These calculated values have been blurred a little, so none is exact.

Approximate HSE binding energy (positive if they attract) (between neutral defects) for the Zr-H pair (Zr_Hf–H_i) in HfO2 (Pca21): -0.09 eV.
Within approximate HSE, the metastable transition level below conduction band (+4/+3) for Cl on O's site next to La on Zr's site in monoclinic ZrO2 (P21/c) comes to 4.3 eV.
The value we adopt for the approximate r²SCAN+rVV10 with HSE06 band edges conduction offset (film less substrate) of R-3m Bi2Te2S(0001) on I4/mmm Cs2HgO2(001) is -3.31 eV.
In approximate r²SCAN, the unrelaxed work of separation associated with the amorphous HfSiO4/Sr interface (remark: a learned potential made the glass) is about 3.2 J/m².
The binding energy (positive if they attract) (Fermi level at the host's own trapped hole's level) obtained with approximate HSE for Ta on Hf's site next to interstitial O in HfZrO4 (Pc, an ordered alloy) (remark: the host may rearrange around Ta_Hf–O_i(+3); the host may rearrange around O_i(+2)) is about -0.78 eV.
Entry for W2C(010) on a Ta2O5(110) substrate (remark: this method failed a lab check: work of separation): approximate r²SCAN+rVV10 work of separation = 1.8 J/m².
The approximate HSE prediction for the segregation energy (from the interior of Si) of the Si0.5Ge0.5/Si(001) heterostructure with an interfacial Ge or Si atom replaced by Al (1.69×10¹⁴ per cm²) (remark: the alloy is an ordered stand-in) is about -0.32 eV.
Entry for substitutional Si on the Ga or In site at the In0.5Ga0.5P/GaAs(001) heterointerface (1.56×10¹⁴ per cm²): approximate r²SCAN segregation energy (from the interior of In0.5Ga0.5P) = 0.15 eV.
Going by approximate r²SCAN, the transition level above valence band (+2/+1) for the As-P pair (As_Si–P_Si) in zinc-blende Si0.5Ge0.5 (an ordered alloy) (remark: As_Si–P_Si(+1) can rearrange into a lower defect; As_Si–P_Si can rearrange into a lower defect) should be 0.7 eV.
Density functional theory with approximate HSE puts the migration barrier (in all three dimensions) for Ni interstitial migration in ordered zinc-blende In0.5Ga0.5As (neutral charge state) at about 0.77 eV.
Evaluating the binding energy (positive if they attract) (between neutral defects) for the Si-H pair (Si_B–H_i) in cubic BAs with approximate HSE gives about 1.87 eV.
With exchange and correlation described by approximate r²SCAN+rVV10 with HSE06 band edges, the conduction offset (film less substrate) for the CaF2(111)/YPO4(100) heterojunction is about 0.25 eV.
The table lists the approximate r²SCAN transition level above valence band (+3/+2) for the N-vacancy pair (N_O–v_O) in HfSiO4 (I41/amd) as 0.26 eV.
This section concerns Li as an interstitial at the interface of Si0.5Ge0.5 on Si(111) (1.95×10¹⁴ per cm²) (remark: the alloy is an ordered stand-in), whose partition energy (inside Si0.5Ge0.5 less inside Si) in approximate r²SCAN is about -0.11 eV.
For a Bi2Te3/MoSi2N4 van der Waals heterostructure (remark: this method failed a lab check: barrier for holes), the hole barrier from the lower sheet into the upper at the approximate r²SCAN+rVV10 with HSE06 band edges level of theory is about -0.65 eV.
According to approximate HSE, the binding energy (positive if they attract) (Fermi level at mid-gap) for the Mg-Sn pair (Mg_Ga–Sn_Ga) in α-GaN equals about 0.4 eV.
With exchange and correlation described by approximate r²SCAN with HSE06 band edges, the electron barrier for TiIr on diamond(001) (remark: this method failed its lab check) is 4.14 eV.
